Surrogate-model predictions

{"formula": "aluminum nitride", "case": "complex of a Fe substitutional on Al and a Ca substitutional on Al", "xc": "estimated HSE06", "pairing energy for Ca_Al′ + Fe_Al′ → (Ca_Al–Fe_Al)′′ (isolated defects minus complex) [eV]": -0.43}
{"formula": "hafnium oxide", "sg": "No. 29", "case": "complex of interstitial Li and a S substitutional on O", "xc": "ML-HSE06", "remark": "shallow levels aren't counted", "(+5/+3) level relative to the valence band maximum [eV]": 1.29}
{"formula": "4H-silicon carbide", "case": "complex of interstitial Fe and a P substitutional on C", "xc": "estimated HSE06", "pairing energy for P_C^{•} + Fe_i^{•} → (P_C–Fe_i)^{••} (isolated defects minus complex) [eV]": -0.51}
{"formula": "sapphire (alumina)", "case": "complex of interstitial O and a Be substitutional on Al", "xc": "ML-estimated HSE06", "pairing energy for neutral defects (isolated defects minus complex) [eV]": 1.6}
{"formula": "diamond cubic Si", "sg": "Fd-3m", "case": "interstitial Cr next to interstitial Ni", "xc": "ML-predicted HSE06", "pairing energy for Cr_i^{•} + Ni_i^{×} → (Cr_i–Ni_i)^{•} (isolated defects minus complex) [eV]": 0.22}
{"formula": "monoclinic ZrO2", "sg": "P21/c", "case": "Ba on Zr's site next to Se on O's site", "xc": "estimated HSE06", "pairing energy for Fermi level at the conduction band minimum (isolated defects minus complex) [eV]": 0.54}
{"formula": "HfZrO4", "sg": "Pc", "case": "Li on Zr's site next to Ti on Hf's site, an ordered alloy", "xc": "ML-estimated HSE06", "pairing energy for Fermi level at the host's own trapped hole's level (isolated defects minus complex) [eV]": 0.28}
{"formula": "quartz-type germanium dioxide", "case": "complex of a S substitutional on O and an I substitutional on O", "xc": "ML-HSE06", "pairing energy for I_O^{•} + S_O^{••} → (I_O–S_O)^{•••} (isolated defects minus complex) [eV]": -0.32}